Task: estimate the ML-r2SCAN+rVV10 result for Y2SnS in I41/amd.
Answer: width of hyperbolic range 0.000 eV